Values estimated by a neural network.

Q: What does ML-r2SCAN meta-GGA give for CeTiV3 (I4mm)?
A: The Fermi velocity v_F (rms) is 1.88 ×10⁵ m/s.

Task: estimate the ML-r2SCAN meta-GGA result for Mg4Ru2PtSn (R-3m).
Answer: Fermi velocity v_F (rms) 5.38 ×10⁵ m/s

Q: What does ML-r2SCAN meta-GGA give for Ba8Fe3NbO16 (P1)?
A: The Fermi velocity v_F (rms) is 1.69 ×10⁵ m/s.

Task: estimate the ML-r2SCAN meta-GGA result for CaCo4In6 (I-42m).
Answer: Fermi velocity v_F (rms) 1.91 ×10⁵ m/s

Task: estimate the ML-r2SCAN meta-GGA result for Ru2CoB10 (Fm-3m).
Answer: Fermi velocity v_F (rms) 4.27 ×10⁵ m/s

Q: What does ML-r2SCAN meta-GGA give for Ca6Mg3NiPt27 (R-3m)?
A: The Fermi velocity v_F (rms) is 3.53 ×10⁵ m/s.

Q: What does ML-r2SCAN meta-GGA give for HfMo3Si4 (Cmmm)?
A: The Fermi velocity v_F (rms) is 3.51 ×10⁵ m/s.

Q: What does ML-r²SCAN+rVV10 give for Pd3ZnIn4 (Im-3m)?
A: The Fermi velocity v_F (rms) is 10.1 ×10⁵ m/s.

Task: estimate the ML-r2SCAN meta-GGA result for Cr5VOs6 (Immm).
Answer: Fermi velocity v_F (rms) 3.08 ×10⁵ m/s

Task: estimate the ML-r2SCAN meta-GGA result for La4In3C (Pmm2).
Answer: Fermi velocity v_F (rms) 2.75 ×10⁵ m/s

Q: What does ML-r²SCAN+rVV10 give for TaNbCS2 (P3m1)?
A: The Fermi velocity v_F (rms) is 6.31 ×10⁵ m/s.

Task: estimate the ML-r2SCAN meta-GGA result for Ti2VC3 (C2/m).
Answer: Fermi velocity v_F (rms) 4.71 ×10⁵ m/s

Q: What does ML-r2SCAN meta-GGA give for La2V2O5Te2 (I4/mmm)?
A: The Fermi velocity v_F (rms) is 3.06 ×10⁵ m/s.

Q: What does ML-r2SCAN meta-GGA give for Ba2Zr3Sn4 (P21/c)?
A: The Fermi velocity v_F (rms) is 2.00 ×10⁵ m/s.

Task: estimate the ML-r2SCAN meta-GGA result for Co6Ge2Be (Amm2).
Answer: Fermi velocity v_F (rms) 2.62 ×10⁵ m/s

Q: What does ML-r2SCAN meta-GGA give for Zr3TaSn3Rh5 (R-3m)?
A: The Fermi velocity v_F (rms) is 2.44 ×10⁵ m/s.